The following values are all machine-learning estimates of the named functional's results, rather than calculations or measurements. Some random noise has been added.

ML-HSE06 predicts the capture energy (drop in energy on adding one neutral interstitial to the neutral cluster) for the vacancy-dopant cluster Be3V in diamond-cubic Ge after capturing fluorine at an interstitial site to be 3.71 eV.
In this work, the binding energy of the complex (positive if bound) for neutral pair from neutral constituents for the (Br_{O} + Ag_{i}) complex in rock-salt MgO at the ML-HSE06 level is -0.52 eV.
In the ML-r2SCAN description of corundum-structured Al2O3 (11-20) coated with Ni (001), with 9.8 magnesium atoms per square nanometre at the boundary (remark: not checked against measurements), the work of separation (relaxed separated slabs minus the joined interface, per unit area, with the impurity on its preferred side) is 1.19 J/m^2.
The value we adopt for the ML-HSE06 complex binding energy (energy cost of separating the pair) for neutral pair from neutral constituents of the Se_Ge-Se_Ge associate in Ge is about 1.7 eV.
At the ML-HSE06 level, the binding energy (positive if they attract) (between neutral defects) for Ru_Si-Co_i in diamond cubic Si is about 1.6 eV.
For a layer of Ag (001) on a substrate of Ta-terminated Ta2AlC (0001) with 5.1e14 silicon atoms per square centimetre sandwiched between them (remark: not checked against measurements), we find the ML-r2SCAN relaxed separation work (lower of the values for leaving the impurity on the film or on the substrate) to be 1.94 J/m^2.
For interstitial H next to interstitial S in 4H-SiC (P63mc), the ML-HSE06 binding energy (positive if they attract) (between neutral defects) is 2.56 eV.
The ML-HSE06 number for the binding energy E_b for neutral defects (energy released on pairing) of a boron–carbon defect pair (B_Al–C_O) in θ-aluminum oxide (C2/m) is 0.5 eV.
We consider one vanadium atom in an interstitial position where Ti2Pd meets Ge (111) (remark: an idealized interface), for which the ML-r2SCAN interface segregation energy is -2.71 eV.
The ML-HSE06 data give the pairing energy (neutral pair from neutral constituents, positive means attraction) for the As-Mn pair (As_Si–Mnᵢ) in diamond cubic elemental silicon (Fd3̄m) as 0.5 eV.
We report the ML-HSE06 interstitial trapping energy for the vacancy-dopant cluster C2V in germanium with a single nickel interstitial attached (remark: all defects neutral) as 3.02 eV.
